# Predictions of a model fitted to DFT (not first-principles results)

rhombohedral Sb (0001)/B1 MgO (100) stack by ML-r²SCAN+rVV10 with HSE06 band edges (remark: this method failed a lab check) → electron barrier 4.5 eV
I4/m Nb5Se4(110) on F-43m InP(110) by ML-r²SCAN+rVV10 with HSE06 band edges (remark: this method failed a lab check) → electron barrier 0.4 eV
cubic LaPd3 (110)/orthorhombic LaOS (110) stack, coincidence cell 3 by ML-r²SCAN+rVV10 with HSE06 band edges (remark: this method failed a lab check) → electron barrier 1.4 eV
Pm-3m YAg(100) on Im-3 IrAs3(110) by ML-r²SCAN+rVV10 with HSE06 band edges (remark: this method failed a lab check) → electron barrier 1.0 eV
cubic YZn (100)/monoclinic ZrSe3 (001) stack by ML-r²SCAN+rVV10 with HSE06 band edges (remark: this method failed a lab check) → electron barrier -0.1 eV
cubic ZrRh3 (100)/orthorhombic SiSe2 (110) stack by ML-r²SCAN+rVV10 with HSE06 band edges (remark: this method failed a lab check) → electron barrier 0.9 eV
cubic Fe (110)/rhombohedral CaPdF6 (12-32) stack by ML-r²SCAN+rVV10 with HSE06 band edges (remark: this method failed a lab check) → electron barrier 1.0 eV
orthorhombic Pd3Te2 (010)/tetragonal Zr3GeO8 (101) stack by ML-r²SCAN+rVV10 with HSE06 band edges (remark: this method failed a lab check) → electron barrier 2.6 eV
face-centered cubic Ag (100)/orthorhombic RbO (011) stack by ML-r²SCAN+rVV10 with HSE06 band edges (remark: this method failed a lab check) → electron barrier 2.7 eV
P4/mbm YB4(100) on I4/mmm Ba4Sb2O(001) by ML-r²SCAN+rVV10 with HSE06 band edges (remark: this method failed a lab check) → electron barrier 0.4 eV
TaN (10-10) [P-6m2]/rhombohedral GeTe (11-20) stack by ML-r²SCAN+rVV10 with HSE06 band edges (remark: this method failed a lab check) → electron barrier 0.9 eV
hexagonal TaB2 (0001)/orthorhombic GeSe (100) stack by ML-r²SCAN+rVV10 with HSE06 band edges (remark: this method failed a lab check) → electron barrier 0.3 eV
face-centered cubic Pt (110)/tetragonal AgAlS2 (101) stack by ML-r²SCAN+rVV10 with HSE06 band edges (remark: this method failed a lab check) → electron barrier 1.9 eV
hexagonal NbN (10-10)/tetragonal Zr3GeO8 (101) stack by ML-r²SCAN+rVV10 with HSE06 band edges (remark: this method failed a lab check) → electron barrier 2.8 eV
orthorhombic TaNi3 (100)/orthorhombic BaZnF4 (010) stack by ML-r²SCAN+rVV10 with HSE06 band edges (remark: this method failed a lab check) → electron barrier 1.3 eV
Fm-3m ZrB12(110) on I4/mmm La2O2Te(103) by ML-r²SCAN+rVV10 with HSE06 band edges (remark: this method failed a lab check) → electron barrier 1.3 eV
rhombohedral SrSn2As2 (0001)/wurtzite-stannite Cu2MgSiS4 (010) stack by ML-r²SCAN+rVV10 with HSE06 band edges (remark: this method failed a lab check) → electron barrier 1.1 eV
orthorhombic TaNi3 (010)/tetragonal TlAlF4 (001) stack by ML-r²SCAN+rVV10 with HSE06 band edges (remark: this method failed a lab check) → electron barrier 1.4 eV
face-centered cubic Au (100)/orthorhombic LaAsTe (100) stack by ML-r²SCAN+rVV10 with HSE06 band edges (remark: this method failed a lab check) → electron barrier 0.3 eV
α-Ga (001)/rhombohedral CaSnF6 (01-12) stack by ML-r²SCAN+rVV10 with HSE06 band edges (remark: this method failed a lab check) → electron barrier 0.9 eV
Pm-3m HfRu(110) on R-3 MgTiO3(01-12) by ML-r²SCAN+rVV10 with HSE06 band edges (remark: this method failed a lab check) → electron barrier 1.0 eV
hexagonal C (0001)/tetragonal Ba2ZnN2 (101) stack, coincidence cell 2 by ML-r²SCAN+rVV10 with HSE06 band edges (remark: this method failed a lab check) → electron barrier 1.0 eV
tetragonal MoSi2 (001)/cubic Li2S (110) stack by ML-r²SCAN+rVV10 with HSE06 band edges (remark: this method failed a lab check) → electron barrier 1.7 eV
α-W (110)/cubic Rb2Te (110) stack by ML-r²SCAN+rVV10 with HSE06 band edges (remark: this method failed a lab check) → electron barrier 0.2 eV